ScSb₃S₆ [C2/m], (112̄) surface, from the bulk band edges by ML-DFT-HSE06 => ionization potential 5.7 eV
Tb₂Hf₂O₇ pyrochlore, (211) surface, from the bulk band edges by ML-DFT-r2SCAN (remark: 4f levels left out) => ionization potential 5.4 eV
ammonium heptafluoroprotactinate [P2₁/c], (101̄) surface, from the bulk band edges by ML-r2SCAN+rVV10 => ionization potential 8.9 eV
Co₃AsO₈ [C2/m], (001) surface, from the bulk band edges by ML-r2SCAN+U => ionization potential 7.1 eV
Rb₂CdBr₃ [Pnma], (101) surface, from the bulk band edges by ML-r2SCAN+rVV10 => ionization potential 4.6 eV
Sr₇Sn(BiO₃)₆ [R3̄], (314̄2) surface, from the bulk band edges by ML-DFT-r2SCAN => ionization potential 4.5 eV
chromium(II) diphosphate [C2/c], (101) surface, from the bulk band edges by ML-DFT-HSE06 => ionization potential 6.2 eV
ordered CuIn₀.₅Ga₀.₅Te₂ [I4̄2m], (101) surface, from the bulk band edges by ML-DFT-HSE06 => ionization potential 5.2 eV
RaMnHf₂O₆ [C2/c], (100) surface, from the bulk band edges by ML-r2SCAN+U => ionization potential 3.3 eV
Bi₂CoO₄ [P4̄2₁c], (001) surface, from the bulk band edges by ML-r2SCAN+U => ionization potential 4.6 eV
Sr₂PbSe₂S₂ [Ama2], (110) surface, from the bulk band edges by ML-r2SCAN+rVV10 => ionization potential 6.1 eV
Al₂Ge₃Te₉ [P2₁], (001) surface, from the bulk band edges by ML-DFT-HSE06 => ionization potential 5.4 eV
RaCa(CO₃)₂ [P2₁/m], (100) surface, from the bulk band edges by ML-DFT-r2SCAN => ionization potential 6.1 eV
pyrite-type zinc fluoride, (100) surface, from the bulk band edges by ML-DFT-HSE06 => ionization potential 10.0 eV
SrPtAs₂O₅ [Pnma], (001) surface, from the bulk band edges by ML-DFT-HSE06 => ionization potential 6.0 eV
Ca₂RuS₄ [Pbca], (100) surface, from the bulk band edges by ML-DFT-r2SCAN => ionization potential 4.8 eV
magnesium molybdate [P2/c], (111) surface, from the bulk band edges by ML-r2SCAN+U => ionization potential 8.1 eV
NaReO4 [P-1], (01-1) surface, from the bulk band edges by ML-DFT-r2SCAN => ionization potential 8.0 eV
Ca2SiS4 [P21], (100) surface, from the bulk band edges by ML-DFT-r2SCAN => ionization potential 5.7 eV
In₂SnTe [I4̄2d], (110) surface, from the bulk band edges by ML-DFT-HSE06 => ionization potential 4.7 eV
Pd3(SbO4)2 [P-1], (100) surface, from the bulk band edges by ML-DFT-HSE06 => ionization potential 6.5 eV
Mg₃GeO₅ [P2₁/m], (100) surface, from the bulk band edges by ML-DFT-r2SCAN => ionization potential 6.1 eV
Ni₂Sc₂O₇ [Fd3̄m], (100) surface, from the bulk band edges by ML-r2SCAN+U => ionization potential 7.2 eV
MgBeSn₂As₄ [I4̄], (211) surface, from the bulk band edges by ML-DFT-HSE06 => ionization potential 5.2 eV